Estimates, from a fitted model

For each compound: ML-estimated modulus of elasticity [GPa]; ML-estimated H_V [gigapascals]
Fe0.89Ni0.11, 181, 2.54
AuIn, 62, 1.39
Ti0.65Ta0.11V0.24C0.7B0.3, 395, 16.1
Ca2H3NO6, 51, 1.00
Ca0.88Sr0.12Co1.9As2, 109, 5.0
AlPNi, 184, 6.6
LiBrCl2 (Imm2, orthorhombic), 15.7, 0.55
Al2GaB2, 164, 7.0